Estimated by a model fitted to DFT

At the surrogate r2SCAN+rVV10 level, MoO3(100) covered by Y2BiO2(103) (remark: this method failed a lab check: work of separation) shows a work of separation W_sep of 1.3 J/m².

According to surrogate r2SCAN+rVV10, SrTe(100) covered by LaSn3(111) (remark: this method failed a lab check: work of separation) has a work of separation W_sep of 0.5 J/m².